Machine-learning estimates, not calculations

| Formula | Method | Work of separation [J/m²] |
|---|---|---|
| C15 YPt2(111) on a monoclinic NbSb2(10-1) substrate | surrogate r2SCAN+rVV10 | 2.43 |
| cubic HoTe(100) on a cubic YSb(100) substrate | surrogate r2SCAN+rVV10 | 1.24 |